# Surrogate-model predictions for possibly hypothetical materials (not calculations)

With ML-r²SCAN+rVV10 on a learned potential's paths, we obtain for K migration by the vacancy mechanism in K2CdZn2S4 (C2/m) (charge: 2, path: the easiest) a barrier height for migration of 0.65 eV.